Estimates from a network trained on simulations for real and hypothetical materials (not first-principles results).

| Compound | Space group | Case | Method | Remark | Result |
|---|---|---|---|---|---|
| BaLaAlS<sub>4</sub> | No. 11 | - | ML-r2SCAN+rVV10 | - | estimated bandgap 2.16 eV |
| film of trirutile MgTa<sub>2</sub>O<sub>6</sub>(101) on orthorhombic BaSiO<sub>3</sub>(001) | - | - | ML-r2SCAN+rVV10 with HSE06 band edges | - | valence-band offset (MgTa<sub>2</sub>O<sub>6</sub> minus BaSiO<sub>3</sub>) 0.69 eV |
| amorphous hafnium lutetium lanthanum oxynitride (Lu/(Hf+Lu+La) = 0.05, La/(Hf+Lu+La) = 0.04, N/(N+O) = 0.35) | - | - | ML-r2SCAN+rVV10 | a learned potential made the glass | volumetric mass density 9.78 g/cm³ |
| Li<sub>7</sub>Zn<sub>5</sub> | No. 12 | - | ML-DFT (r2SCAN) | - | enthalpy of formation -0.15 eV atom⁻¹ |
| Ba<sub>2</sub>Dy<sub>3</sub>In<sub>4</sub>Ir<sub>42</sub>Rh<sub>6</sub> | No. 123 | - | ML-DFT (r2SCAN) | - | electrical resistivity at 300 K 45.2 micro-ohm cm |
| ordered Mg<sub>0.5</sub>Zn<sub>0.5</sub>O | No. 187 | - | ML-DFT (r2SCAN) | - | low-frequency dielectric constant 8.1 |
| hexagonal AlN(0001)A contacted by hexagonal NbSi<sub>2</sub>(0001) | - | - | ML-r2SCAN+rVV10 with HSE06 band edges | this method failed a lab check | n-SBH 2.61 eV |
| monolayer h-BN on RhTe2 | - | - | ML-r2SCAN+rVV10 with HSE06 band edges | this method failed a lab check | n-SBH 3.83 eV |
| Rh<sub>2</sub>P/O-terminated diamond(111) | - | - | ML-DFT (r2SCAN) | - | interfacial energy -2.64 J m-2 |
| Os<sub>5</sub>Si<sub>7</sub> (111) surface | No. 118 | - | ML-RPBE | - | DFT (RPBE) adsorption energy for H* -0.55 eV |
| amorphous As21Te79 | - | - | ML-r2SCAN+rVV10 | a learned potential made the glass | volumetric mass density 5.57 g/cm³ |
| LuSc2In3Se6 | C2/m | Se vacancy, in the growth that favours it most | ML-r2SCAN+rVV10 with HSE06 band edges | further charges may be stable | E<sub>form</sub> (E<sub>F</sub> at midgap) 2.56 eV |
| Ni<sub>3</sub>Si<sub>2</sub> (110) surface | No. 62 | - | ML-DFT (r2SCAN) | - | vacuum work function 4.93 eV |
| a-Al<sub>0.84</sub>P<sub>0.16</sub>O<sub>1.66</sub> | - | - | ML-r2SCAN with HSE06's shift | a learned potential made the glass; this method failed a lab check | estimated optical band gap (Tauc) 6.05 eV |
| Ba<sub>2</sub>LiTl<sub>2</sub>Si<sub>5</sub>H<sub>6</sub>Ir<sub>5</sub> | No. 2 | - | ML-r2SCANh | - | enthalpy of formation -0.55 eV atom⁻¹ |
| a-Y<sub>0.46</sub>Si<sub>0.42</sub>Sr<sub>0.12</sub>O<sub>1.65</sub> | - | - | ML-DFT (r2SCAN) | a learned potential made the glass | formation energy per atom -3.41 eV atom⁻¹ |
| a-As<sub>0.6</sub>Sb<sub>0.18</sub>Se<sub>0.22</sub> | - | - | ML-r2SCAN with HSE06's shift | a learned potential made the glass; this method failed a lab check | estimated optical band gap (Tauc) 0.71 eV |
| a-Sn<sub>0.57</sub>Ge<sub>0.43</sub>O<sub>2</sub> | - | - | ML-r2SCAN+rVV10 | a learned potential made the glass | volumetric mass density 5.55 g/cm³ |
| CaAlGe | P-6m2 | - | ML-DFT (r2SCAN) | - | mean linear CTE at room temperature 16.4 ppm/K |
| BaLa<sub>3</sub>Te<sub>4</sub> | No. 166 | - | ML-r2SCAN+rVV10 | - | bulk modulus B 51.5 GPa |
| Ba2Ta6O15(TeO3)2 | C2/m | Ba migration by the vacancy mechanism, charge: 2, path: the easiest | ML-r2SCAN on a learned potential's paths | - | migration barrier E<sub>m</sub> 2.89 eV |
| Yb4Y8Sn2PbSe9 | P2 | - | ML-DFT (r2SCAN) | - | enthalpy of formation -1.80 eV atom⁻¹ |
| Fm-3m Pt(111) on I4/mmm Bi2O2S(101), fit 4 | - | - | ML-r2SCAN+rVV10 with HSE06 band edges | this method failed a lab check | n-SBH 0.18 eV |
| HgZn<sub>2</sub>S<sub>3</sub> | No. 43 | H in an interstitial position, optimal growth conditions for forming the defect | ML-r2SCAN with HSE06 band edges | further charges may be stable | E<sub>form</sub> (E<sub>F</sub> at midgap) 1.16 eV |
| LaMnCuB | No. 129 | - | ML-DFT (r2SCAN) | - | estimated bandgap 0.00 eV |
| a-Si<sub>0.65</sub>Sc<sub>0.19</sub>Y<sub>0.16</sub>O<sub>1.82</sub> | - | - | ML-DFT (r2SCAN) | a learned potential made the glass | formation energy per atom -3.18 eV atom⁻¹ |
| dicalcium stannide (Ca<sub>2</sub>Sn) | No. 189 | - | ML-r2SCAN+rVV10 | - | estimated bandgap 0.00 eV |
| BaLuHPd<sub>3</sub>O<sub>8</sub> | No. 1 | - | ML-DFT (r2SCAN) | - | bulk modulus B 116 GPa |
| NaZn<sub>2</sub>BO<sub>4</sub> | No. 121 | - | ML-hybrid DFT (HSE06) | - | high-frequency dielectric constant 3.18 |
| In<sub>0.3125</sub>Ga<sub>0.6875</sub>As<sub>0.375</sub>Sb<sub>0.625</sub>–In<sub>0.1875</sub>Al<sub>0.8125</sub>As<sub>0.6875</sub>Sb<sub>0.3125</sub> heterointerface grown on InP(110) | - | - | ML-HSE06 + spin-orbit coupling | this method failed a lab check | valence-band offset (In<sub>0.3125</sub>Ga<sub>0.6875</sub>As<sub>0.375</sub>Sb<sub>0.625</sub> minus In<sub>0.1875</sub>Al<sub>0.8125</sub>As<sub>0.6875</sub>Sb<sub>0.3125</sub>) 0.74 eV |
| CdInAlO<sub>4</sub> (112) surface | No. 63 | - | ML-DFT (r2SCAN) | - | IP 6.40 eV |
| Co<sub>3</sub>Ga on amorphous HfSiO<sub>4</sub>, with 7 O/nm² at the interface | - | - | ML-DFT (r2SCAN) | a learned potential made the glass | work of adhesion W<sub>ad</sub> for rigid separation 1.54 J m-2 |